Estimates for ideal, clean interfaces

Compound, Method, Remark, Work of separation [J/m²]
rhombohedral CuGaO2 (01-12) deposited on orthorhombic LaYO3 (100), ML-r2SCAN+rVV10, -, 1.59
hexagonal Ti (0001) deposited on hexagonal Lu (10-10), ML-r2SCAN+rVV10, -, 3.34
tetragonal Ta5Si3 (101) deposited on cubic Co (111), ML-r2SCAN+rVV10, -, 4.08
tetragonal MoO2 (100) deposited on tetragonal Sr3Ti2O7 (001), ML-r2SCAN+rVV10, this method failed a lab check: work of separation, 0.91
Im-3m W(110) on I-42d ZnCN2(110), ML-r2SCAN+rVV10, this method failed a lab check: work of separation, 1.47
hexagonal SrPd5 (10-10) deposited on orthorhombic PdS2 (001), ML-r2SCAN+rVV10, this method failed a lab check: work of separation, 1.53
cubic SrTl (111) deposited on tetragonal Mo5Ge3 (110), ML-r2SCAN+rVV10, -, 1.98
tetragonal In (101) deposited on orthorhombic SrGa2Te4 (010), ML-r2SCAN+rVV10, this method failed a lab check: work of separation, 0.44
cubic LiCl (100) deposited on cubic LiF (100), ML-r2SCAN+rVV10, -, 0.21
Tl (0001) on NbC (001) (rock salt structure), ML-r2SCAN+rVV10, "this method has passed no lab check, and failed one on pairs that react", 0.96
hexagonal V2GaC (0001) deposited on orthorhombic MgB7 (001), ML-r2SCAN+rVV10, this method failed a lab check: work of separation, 3.87
Fm-3m Cu(100) on Pm-3n W(100), ML-r2SCAN+rVV10, -, 4.7
trigonal PtSe2 (0001) deposited on cubic Ca3BiN (110), ML-r2SCAN+rVV10, this method failed a lab check: work of separation, 0.83
P-62m TaN(10-10) on P6/mmm SrAg5(0001), ML-r2SCAN+rVV10, -, 3.1
cubic MgTe2 (100) deposited on tetragonal RuIn3 (001), ML-r2SCAN+rVV10, -, 1.6
cubic PdCu3 (100) deposited on cubic Rb2SnCl6 (111), ML-r2SCAN+rVV10, this method failed a lab check: work of separation, 1.04